Machine-learning estimates, not calculations

bixbyite Y2O3, Sb in place of one Y atom paired with an extra, interstitial Li atom by estimated HSE06 (remark: shallow levels aren't counted) → ε(-1/-2) above the valence band maximum 5.25 eV
β-Si3N4 (P63/m), nearest-neighbor pair of scandium in place of one silicon atom and rhenium replacing a silicon atom by estimated HSE06 → energy lowering upon pairing, Re_Si(0) + Sc_Si(-1) → Re_Si–Sc_Si(-1) 0.21 eV
LiTaO3, interstitially diffusing Pt in the +2 charge state, rhombohedral by ML-HSE06 → migration barrier 2.02 eV
Cu2O (Pn-3m), Ag-on-Cu substitution adjacent to substitutional C on the O site by ML-HSE06 → binding energy for E_F pinned at the conduction band's bottom 0.1 eV
bulk 2H-WS2, Hf atom at an interstitial site [0] by ML-estimated r2SCAN → migration barrier 1.63 eV
w-AlN, Li on Al's site next to interstitial Mn by ML-estimated HSE06 → stabilization energy of the pair in Li_Al(0) + Mn_i(+2) → Li_Al–Mn_i(+2) 3.3 eV
bixbyite In2O3, aluminum in place of one indium atom paired with calcium replacing an indium atom by surrogate HSE06 (remark: shallow levels aren't counted) → 0/-1 charge-state transition energy above the VBM 0.99 eV
wurtzite GaN, Nb on Ga's site next to Sb on Ga's site by ML-HSE06 (remark: shallow levels aren't counted) → ε(+2/+1) referenced to the valence band edge 3 eV
zinc-blende GaAs, complex of iodine at an arsenic site and iodine replacing an arsenic atom by estimated HSE06 (remark: shallow levels aren't counted) → +2/0 ionization level above the VBM 1.24 eV
rutile SnO2, interstitial K atom immediately neighbouring the Co interstitial by ML-estimated HSE06 → pair binding energy at total charge +4 -0.89 eV
rutile GeO2, Mg occupying one Ge site in the first coordination shell of one C atom in place of a host O atom by ML-predicted HSE06 (remark: shallow levels aren't counted) → 0/-2 thermodynamic level (from VBM) 2.99 eV
InGaZnO4 (P2/m), complex of a beryllium atom at an interstitial site and interstitial cobalt, an ordered alloy by estimated HSE06 → energy lowering upon pairing, Be_i(+2) + Co_i(+2) → Be_i–Co_i(+4) -1.15 eV